Machine-learning estimates for known or invented materials.

ML-r2SCAN meta-GGA predicts that Sc2GeS (P4/nmm) has a bulk resistivity at room temperature of 30.5 uOhm cm.
ML-r2SCAN meta-GGA predicts that Sr2Fe2Ge2N (C2/m) has a bulk resistivity at room temperature of 67 uOhm cm.
ML-r2SCAN meta-GGA predicts that Dy6Ga3Ge7 (P-6) has a bulk resistivity at room temperature of 44.5 uOhm cm.
ML-PBEsol + spin-orbit coupling predicts that Y6PdGe2 (C2/m) has a bulk resistivity at room temperature of 134 uOhm cm.
ML-PBEsol + spin-orbit coupling gives ZnGa2 (Fm-3m) a bulk resistivity at room temperature of 9.0 uOhm cm.
ML-r2SCAN meta-GGA gives Li2PbZr3N4 (P3m1) a bulk resistivity at room temperature of 30.4 uOhm cm.
ML-PBEsol + spin-orbit coupling gives Y12Zr15B8W6C16 (P-31c) a bulk resistivity at room temperature of 102 uOhm cm.
ML-r2SCAN meta-GGA predicts that La2BC (P42/m) has a bulk resistivity at room temperature of 87 uOhm cm.